# Learned estimates of DFT results for possibly hypothetical materials (not first-principles results)

Crystal & Space group & System & Theory & κ_L (avg., isotopically pure, 300 K, r2SCAN-BTE) [W/m-K] \\
\hline
ordered MgSe0.2S0.8 & Cmc2_1, orthorhombic & temperature: 300 & ML-r2SCAN & 14.1 \\